Approximate values from a learned model for materials that may not exist (not calculations):

Crystal; Space group; Functional; Shear modulus [GPa]
Ta7Re4B4; Immm; ML-DFT (r2SCAN); 179